Estimated by a model fitted to DFT

Compound & Space group & Case & Theory & Remark & Result \\
\hline
baddeleyite (ZrO$_{2}$) & - & Cu$_{i}$-Ge$_{Zr}$ associate & ML-predicted hybrid DFT (HSE06) & - & E$_{bind}$ (Ge$_{Zr}^{-2}$ + Cu$_{i}^{-1}$ -> (Ge$_{Zr}$–Cu$_{i}$)$^{-3}$, energy cost of separating the pair) 0.3 eV \\
2H-MoS$_{2}$ & - & C$_{S}$-Al$_{Mo}$ associate & estimated hybrid DFT (HSE06) & - & E$_{bind}$ (Al$_{Mo}^{-2}$ + C$_{S}^{0}$ -> (Al$_{Mo}$–C$_{S}$)$^{-2}$, energy cost of separating the pair) 0.46 eV \\
HfO$_{2}$ & P2$_{1}$/c & Fe$_{i}$ diffusion, monoclinic, 1+ charge state & surrogate DFT (r2SCAN) & - & migration barrier 2.9 eV \\
HfZrO4 & Pc & Ca on Hf's site next to In on Hf's site, an ordered alloy & estimated hybrid DFT (HSE06) & shallow levels aren't counted & (+1/0) thermodynamic transition level above the valence band edge 0.62 eV \\
2H-WS2 & P63/mmc & Y on W's site next to a vacancy of W & surrogate hybrid DFT (HSE06) & shallow levels aren't counted & (-2/-3) thermodynamic transition level above the valence band edge 1.15 eV \\
InGaZnO$_{4}$ & P2/m & V$_{Zn}$-Sc$_{Ga}$ associate, ordered alloy phase & estimated hybrid DFT (HSE06) & shallow levels aren't counted & (0/-2) thermodynamic transition level below the conduction band edge 1.82 eV \\
α-GaN & - & W$_{Ga}$-Li$_{Ga}$ associate & ML-estimated hybrid DFT (HSE06) & shallow levels aren't counted & (0/-1) thermodynamic transition level above the valence band edge 2.8 eV \\
SiC & F$\bar{4}$3m & Mo$_{i}$ diffusion, 3C, 3+ charge state & ML-DFT (r2SCAN) & - & migration barrier 2.58 eV \\
zinc-blende InP & F$\bar{4}$3m & Ti$_{In}$-Ga$_{P}$ associate & estimated hybrid DFT (HSE06) & - & E$_{bind}$ (neutral pair from neutral constituents, energy cost of separating the pair) 1.01 eV \\
wurtzite AlN & P6$_{3}$mc & Sn$_{Al}$-Na$_{Al}$ associate & ML-estimated hybrid DFT (HSE06) & shallow levels aren't counted & (0/-1) thermodynamic transition level below the conduction band edge 4.32 eV \\
β-Ga$_{2}$O$_{3}$ & C2/m & Y$_{Ga}$-P$_{O}$ associate & ML-hybrid DFT (HSE06) & - & E$_{bind}$ (Fermi level at the conduction band minimum, energy cost of separating the pair) -0.45 eV \\
diamond (C) & - & Nb$_{C}$-As$_{C}$ associate & estimated hybrid DFT (HSE06) & - & E$_{bind}$ (As$_{C}^{0}$ + Nb$_{C}^{-1}$ -> (As$_{C}$–Nb$_{C}$)$^{-1}$, energy cost of separating the pair) 2.3 eV \\